compound, symmetry, case, method, remark, result
CaAlO(BO3), Ccc2, -, ML-r2SCAN, -, mean electron mass 0.52 electron masses
In2Y, #58, -, ML-r2SCAN, -, resistivity at 300 K 30.0 μΩ cm
"V-Cu-Si metallic glass (34 at.% Cu and 4 at.% Si, balance V)", -, -, ML-r2SCAN, a learned potential made the glass, formation energy 0.15 eV/atom
MgBe7Ge8N16, P1, -, ML-r2SCAN, -, mean electron mass 0.33 electron masses
potassium tantalate/PbTi0.5Ge0.5O3 heterojunction grown on SrTiO3(001), -, -, an ML model of a dielectric-dependent hybrid+SOC, this method failed a lab check, electron barrier from the first layer into the second 0.50 eV
InMg3Pd12Pt3Sc5, #47, -, ML-r2SCAN, -, plasma frequency 3.61 eV
NbPTe3Se, P-1, -, ML-r²SCAN+rVV10, -, energy of formation -0.33 eV per atom
CaCuSnS2, Pm, -, ML-r2SCAN, -, bulk modulus 51.5 GPa
Ag2GeSeS2, Cc, temperature: 300, ML-r2SCAN, -, mean lattice thermal conductivity with one isotope of each element at 300 K by the Boltzmann equation in r2SCAN 0.36 W/(m K)
Ir3V/a-Al2O3 stack, -, -, ML-r2SCAN, a learned potential made the glass, unrelaxed work of separation 1.84 J/m²
Mg4Ge3Ga, P4/mmm, -, ML-r2SCAN, -, energy of formation -0.06 eV per atom
P42/nmc HfO2(100) on Fd-3m Ge(100), -, -, ML-r²SCAN+rVV10 with HSE06 band edges, -, valence offset (film less substrate) -4.31 eV
Ag7Au8CsSe8, #11, at a temperature of 300 K, ML-r²SCAN+rVV10, -, isotopically pure lattice thermal conductivity 0.36 W/(m K)
Au14Bi7CeLa35Rh, #16, -, ML-r2SCAN, -, plasma frequency 1.43 eV
InOs/a-HfSiO4 stack, -, -, ML-r2SCAN, a learned potential made the glass; this method failed a lab check, effective work function 4.20 eV
Fd-3m LuRh2(110) on R-3m Ba3P2O8(0001), -, -, ML-r²SCAN+rVV10, this method failed a lab check, work of separation 1.12 J/m²